Machine-learning estimates, not calculations

Formula	Symmetry	System	Theory	Binding energy for Fe(i)²⁺ + N(i)²⁺ → (Fe(i)-N(i))⁴⁺ (energy released on pairing) [eV]
monoclinic HfO2	P21/c	interstitial Fe next to interstitial N	ML-predicted HSE06	-0.35